CaPb2S3 (Immm)
functional: ML-r²SCAN+rVV10
hole mass: 0.27 m0

C11H9Cl2NO5 (P-1)
functional: ML-r²SCAN+rVV10, averaged at 300 K
⟨mh*⟩: 9 m0

N16H48Si8 (P-1)
functional: ML-r²SCAN+rVV10
hole mass: 2.7 m0

EuGd2S4 (I-42d)
functional: ML-r²SCAN
hole mass: 17 m0